Rough figures, taken from calculations and perturbed at random.

For a Σ5(210) grain boundary in Cu with C in hole 3, in a 2-fold cell, we find the approximate HSE06 (Ansatz, on a learned potential's structure, mesh ang: 24) mean segregation energy ΔE_seg per point defect to be about -0.88 eV.
Within the approximate r²SCAN approximation, the E_b (solute–vacancy, positive = attractive) for the magnesium–vacancy pair moving on the platinum sublattice in fcc Pt takes the value -0.1 eV.
If you need the mean segregation energy ΔE_seg per point defect for the Ir Σ11(113) GB with N segregated to interstitial site 1 in a 2× supercell, approximate r²SCAN gives about 0.53 eV.
With exchange and correlation described by approximate HSE, the partitioning energy (bulk Ge minus bulk Si₀.₂₅Ge₀.₇₅) for S in place of Ge or Si at the interface of Ge on Si0.25Ge0.75(001) (1.59×10¹⁴ per cm²) (remark: the alloy is an ordered stand-in) is 0.11 eV.
In the approximate r²SCAN description of Cu migration by the vacancy mechanism in Pt (Fm-3m, fcc, on Pt's site, paired with a vacancy of Pt), the diffusion activation energy Q is about 2.60 eV.
The approximate HSE number for the binding energy E_b (neutral defects, energy released on pairing) of the (Al_{Sn}–Va_{O}) defect complex in rutile SnO₂ is 3.3 eV.
Entry for the (Sc_{Hf}–Ta_{Hf}) defect complex in baddeleyite-type HfO₂: approximate HSE (+/0) defect level above the top of the valence band = about 0.33 eV.
In the case of the (B_{Ge}–S_{Ge}) defect complex in Ge-I, the energy of the lowest-lying structure found with net charge +1 and pair distance 4.01 Å, referenced to the closest pair from approximate r²SCAN is about 0.05 eV.
In this work, the mean segregation energy ΔE_seg per point defect for a Σ5(210) GB in Ir with interstitial S at site 1 at the approximate r2SCAN (Ansatz, on a learned potential's structure, grain ang: 15, mesh ang: 45, relaxed ang: 10) level is -2.05 eV.
Within approximate HSE, the binding energy E_b ((Ge_{Si}-Ge_{Si})× formed from Ge_{Si}× + Ge_{Si}×, energy released on pairing) for the (Ge_{Si}–Ge_{Si}) defect complex in beta-Si₃N₄ comes to -0.3 eV.
If approximate HSE06 + SOC is used for the In₀.₂₅Al₀.₀₆₂₅Ga₀.₆₈₇₅As₀.₅P₀.₅–AlAsP (P content 6.25%) heterointerface on a (001) GaAs substrate, the resulting VBM of In₀.₂₅Al₀.₀₆₂₅Ga₀.₆₈₇₅As₀.₅P₀.₅ relative to AlAs₀.₉₃₇₅P₀.₀₆₂₅ is about 0.35 eV.
Entry for a substitutional B impurity (Ge or Si site) at the Si₀.₇₅Ge₀.₂₅-on-Si(110) interface (0.6×10¹⁴ per cm²) (remark: the alloy is an ordered stand-in): approximate r²SCAN segregation energy E_seg from the Si₀.₇₅Ge₀.₂₅ interior = 0.0 eV.
Density functional theory with approximate r2SCAN+rVV10 puts the work of interfacial separation per unit area for the CuAu(101)–β-silicon nitride-type Si₃N₄(101̄0) interface (remark: this method failed its lab check) at about 1.7 J/m2.
Note on boron occupying germanium or silicon sites at the interface of silicon grown on (001)-oriented Si₀.₇₅Ge₀.₂₅ (0.83×10¹⁴ per cm²) (remark: the alloy is an ordered stand-in): E(impurity at interface) − E(impurity in bulk Si) with approximate r²SCAN is -0.06 eV.
Using approximate r²SCAN, we find that the segregation energy E_seg from the InP interior for Zn replacing Ga or In at the interface of In₀.₅Ga₀.₅As grown on InP(001) (0.72×10¹⁴ per cm²) is about -0.1 eV.
The binding energy E_b (neutral defects, energy released on pairing) for the (B_{Si}–Zr_{Si}) defect complex in alpha-quartz SiO₂ (P3₂21, trigonal), according to approximate HSE, is about 0.6 eV.
We consider the (Ca_{Ga}–P_{N}) defect complex in hexagonal GaN (remark: Ca_Ga–P_N can rearrange into a lower defect), for which the approximate HSE (0/−) defect level below the bottom of the conduction band is about 2.52 eV.
The approximate HSE value of the metastable (+/0) defect level above the top of the valence band for the (N_{O}–Hᵢ) defect complex in InGaZnO₄ (P2/m, monoclinic, an ordered alloy) is about 0.5 eV.
